Estimates for ideal, clean interfaces

1. TiGe2 (010) deposited on In4Te3 (010): ML-estimated r2SCAN+rVV10 (remark: this method failed a lab check: work of separation) work of separation 0.69 J/m²
2. Pt (111) deposited on Zr3GeO8 (101): ML-estimated r2SCAN+rVV10 (remark: this method failed a lab check: work of separation) work of separation 1.59 J/m²
3. Cmcm ZrTe5(010) on Pnma SnSe(100): ML-estimated r2SCAN+rVV10 (remark: this method failed a lab check: work of separation) work of separation 0.27 J/m²
4. trigonal Si3N4 (10-10) deposited on La2Hf2O7 (110): ML-estimated r2SCAN+rVV10 work of separation 2.12 J/m²
5. Pm-3m YPt3(110) on P4/mmm FePt(100): ML-estimated r2SCAN+rVV10 work of separation 4.07 J/m²
6. ThN (100) deposited on TlSbTe2 (11-20): ML-estimated r2SCAN+rVV10 (remark: this method failed a lab check: work of separation) work of separation 1.38 J/m²
7. InGaO3 (10-12) deposited on ScPtSb (110): ML-estimated r2SCAN+rVV10 work of separation 1.56 J/m²
8. PdHg (110) deposited on Li (110): ML-estimated r2SCAN+rVV10 work of separation 2.15 J/m²